At the ML-r2SCAN+rVV10 level, Na2Mg(SO3)2·2H2O in P-1 shows a predicted band-gap energy of 5.42 eV.
According to ML-DFT (r2SCAN), ZrTi<sub>3</sub>C<sub>2</sub>S<sub>2</sub> in P3m1 has a G-modulus of 136 GPa.
At the ML-HSE06+SOC level, the Ga<sub>0.4375</sub>In<sub>0.5625</sub>P/Al<sub>0.9375</sub>Ga<sub>0.0625</sub>As<sub>0.8125</sub>P<sub>0.1875</sub> heterojunction on GaAs(001) (remark: this method failed a lab check) shows a conduction band offset (second layer relative to the first layer) of -0.04 eV.
According to ML-DFT (r2SCAN), Ta<sub>2</sub>Co<sub>3</sub>P in P6<sub>3</sub>/mmc has a formation energy of -0.49 eV/atom.
According to ML-r2SCAN with HSE06 band edges, MgCu<sub>2</sub>/ZnTe (001) (remark: this method failed a lab check) has a Schottky barrier Φ<sub>n</sub> of 0.87 eV.
At the ML-HSEsol level, Fr2CsK7BaSb4 in P-3m1 shows a static dielectric constant ε<sub>0</sub> of 14.0.
According to ML-DFT (r2SCAN), Hf<sub>2</sub>AlCoRh<sub>2</sub>S<sub>8</sub> in P-1 has a m<sub>h</sub> of 1.69 mₑ.
At the ML-DFT (r2SCAN) level, CrB on BP(110) shows an interfacial energy of 2.79 J/m2.
According to ML-r2SCAN with HSE06's shift, amorphous Si<sub>0.64</sub>B<sub>0.21</sub>Y<sub>0.09</sub>La<sub>0.06</sub>O<sub>1.82</sub> (remark: a learned potential made the glass; this method failed a lab check) has a predicted Tauc band gap of 6.72 eV.
According to ML-DFT (r2SCAN), a (010)-oriented surface of LiY<sub>2</sub>CuSe<sub>4</sub> in P2<sub>1</sub>/c has an ionisation energy of 5.15 eV.
According to ML-DD-RSH-CAM, Fe incorporated on the Ta sublattice (Fe<sub>Ta</sub>) in Sr<sub>4</sub>Ta<sub>2</sub>O<sub>9</sub> in P6<sub>3</sub>/m (remark: further charges may be stable) has a (+/0) defect level above the top of the valence band of 1.53 eV.
According to ML-r2SCAN+rVV10, 1L PbI<sub>2</sub>/AuIn<sub>2</sub> (111) has an energy per unit area to separate the interface into unrelaxed slabs of 0.25 J/m2.
At the ML-DFT (r2SCAN) level, a neutral N vacancy defect in CaNbN₂ in Pnma (N-rich) shows a defect formation enthalpy ΔH<sub>f</sub> of 2.93 eV.
According to ML-r2SCANh, SrCrCdReO6 in P3m1 has a predicted band-gap energy of 0.98 eV.
According to ML-DFT (r2SCAN), Cu<sub>6</sub>ZnGa<sub>3</sub> in P2<sub>1</sub>/m has a bulk modulus K of 134 GPa.
At the ML-r2SCAN+rVV10 with HSE06 band edges level, a Ca (111)/bixbyite-type Y<sub>2</sub>O<sub>3</sub> (110) stack shows a Schottky barrier Φ<sub>n</sub> of 1.09 eV.